Estimates from a network trained on simulations for real and hypothetical materials:

With ML-DFT-r2SCAN, we obtain for Ca2NiRu (Amm2) a real permittivity ε′ at 633 nm of 3.0.
With ML-DFT-r2SCAN, we obtain for the Mg-Ni-Al compound MgNi₆Al₈ (R3̄) a real permittivity ε′ at 633 nm of 0.7.
With ML-DFT-r2SCAN, we obtain for the Ti-Bi-Ir-Pd compound Ti₁₆Bi₈IrPd₃ (Cc) a real permittivity ε′ at 633 nm of 4.2.
With ML-DFT-r2SCAN, we obtain for the Cu-Sn-Pd-Pt compound Cu₂SnPd₂Pt (I4/mcm) a real permittivity ε′ at 633 nm of -6.7.